Sr0.2Nd0.8Re3H6O15 is described by an ML-estimated fundamental gap of 3.65 electron volts.